amorphous ZrO₂ with a crystalline Sb₃W metal gate
functional: ML-DFT (r2SCAN)
remark: a learned potential made the glass; this method failed a lab check
effective work function (EWF): 4.55 eV

Ta3W on amorphous HfSiO4 with 7 O/nm² between them
functional: ML-DFT (r2SCAN)
remark: a learned potential made the glass; this method failed a lab check
effective work function (EWF): 4.43 eV